Estimates, from a fitted model

For each compound: ML-estimated enthalpy of formation from the elements [eV/atom]; ML-estimated volume per atom [Å³ per atom]
RbGdGe2O6 = -2.5 15.58
LuKCs2Cl6 = -2.5 33.5
Cu0.99Co2.01O4 = -1.2 9.49
AlSi2 = 0.03 17.44
MgH2WO5 = -2.0 11.20
NaGaH2CO5 = -1.7 10.15
Ca2Zr = 0.03 34.4
K3Sc3TiS8 = -1.9 23.2
CsO3 (I4/mcm) = -0.68 21.4
Cu0.92Co2.07Se1.2S2.8 = -0.47 15.74
SrLa = -0.02 46.2
Ag3Ni = 0.13 15.47
V5Li3O14 = -2.4 11.98
Ti3AlPd9W3 = -0.41 15.01
Cu0.99Rb0.01AsO5.5H4 = -1.1 9.75
Rb2P4Se11 = -0.43 29.2
MnTi2 = -0.13 15.10
Sn4Pr5 = -0.8 30.7
InClO = -1.7 19.05
Zn11Yb (I41/amd) = -0.21 15.94
Fe2Se = -0.20 14.73
CrMoO5 = -2.0 14.51
ON3 = 0.37 13.73
HoDyO3 = -3.9 14.05
V0.5Nb0.5Si2 = -0.47 13.72
Au5Ho2Br21 = -0.71 32.4
Cu3CeN3 = -0.39 12.40
HO2Eu = -2.6 11.65
NiCoTi2 (Pm-3m) = -0.39 13.56
W3Sc = 0.01 17.02
Sr2RuPbS2O11 = -2.1 13.72
GdSi6 = -0.18 19.19